Compound; Space group; Theory; Electronic polarisability [Å³ per formula unit]
Rb2LiFe(CN)6; Fm-3m, cubic; ML-HSE06 hybrid DFT; 22.7
AuInSnS3; Cmcm; ML-r2SCAN and r2SCAN+rVV10; 25.0
BaB2Si2O8; P4/mcc, tetragonal; ML-HSE06 hybrid DFT; 12.8
YLa3O6; Pca21, orthorhombic; ML-r2SCAN meta-GGA; 20.5